formula  space group  functional  resistivity scaling figure of merit ρλ for the best axis [×10⁻¹⁶ Ω m²]
Mo2Ru5AlAg2  P-3  ML-r2SCAN  9.9